Surrogate-model predictions

| crystal | space group | case | theory | remark | result |
|---|---|---|---|---|---|
| ZnTe | F-43m | As on Zn's site next to P on Te's site | ML-predicted HSE06 | shallow levels aren't counted | trap level E_t − E_v (0/2−) 1.55 eV |
| monoclinic HfO2 | P21/c | nitrogen-nitrogen pair (N_i–N_i) | ML-predicted HSE06 | shallow levels aren't counted | trap level E_t − E_v (2+/0) 2.35 eV |
| alpha-quartz SiO2 | - | tin-tin pair (Sn_Si–Sn_Si) | ML-estimated HSE06 | shallow levels aren't counted | trap level E_t − E_v (1+/0) 0.06 eV |
| MgO | - | manganese-nickel pair (Mn_Mg–Ni_i) | estimated HSE06 | shallow levels aren't counted | trap level E_t − E_v (0/1−) 5.47 eV |
| GaN | - | arsenic-hafnium pair (As_N–Hf_Ga) | ML-predicted HSE06 | shallow levels aren't counted | trap level E_t − E_v (2+/1+) 0.04 eV |
| cubic BN | - | chlorine-chlorine pair (Cl_N–Cl_i) | ML-HSE06 | shallow levels aren't counted | trap level E_t − E_v (3+/2+) 2.02 eV |
| zinc-blende SiGe | F-43m | vanadium (V, which isn't a vacancy) on Ge's site next to a vacancy of Ge, an ordered alloy | estimated HSE06 | shallow levels aren't counted | trap level E_t − E_v (1+/0) 0.18 eV |
| InP | - | arsenic-arsenic pair (As_In–As_In) | ML-estimated HSE06 | shallow levels aren't counted | trap level E_t − E_v (1+/0) 0.91 eV |
| monoclinic HfZrO4 | Pc | magnesium-beryllium pair (Mg_Hf–Be_i), long-range-ordered alloy | ML-predicted HSE06 | shallow levels aren't counted | trap level E_t − E_v (0/2−) 4.95 eV |
| rhombohedral LaAlO3 | R-3c | carbon-tungsten pair (C_O–W_La) | surrogate HSE06 | shallow levels aren't counted | trap level E_t − E_v (2−/3−) 5.11 eV |
| 2H-MoS2 | P63/mmc | germanium-germanium pair (Ge_Mo–Ge_Mo) | estimated HSE06 | shallow levels aren't counted | trap level E_t − E_v (2−/3−) 1.29 eV |
| alpha-Al2O3 | - | iron-potassium pair (Fe_Al–K_i) | surrogate HSE06 | shallow levels aren't counted | trap level E_t − E_v (1−/2−) 8.03 eV |
| 2H-WS2 | P63/mmc | Al on W's site next to interstitial H | surrogate HSE06 | shallow levels aren't counted | trap level E_t − E_v (1−/2−) 0.41 eV |
| 3C-SiC | F-43m | beryllium-potassium pair (Be_Si–K_i) | ML-HSE06 | shallow levels aren't counted | trap level E_t − E_v (0/1−) 0.68 eV |
| C | Fd-3m | Ge on C's site next to In on C's site | surrogate HSE06 | shallow levels aren't counted | trap level E_t − E_v (1+/0) 2.29 eV |
| beta-Si3N4 | P63/m | magnesium-sulfur pair (Mg_Si–S_N) | ML-predicted HSE06 | shallow levels aren't counted | trap level E_t − E_v (1+/0) 0.67 eV |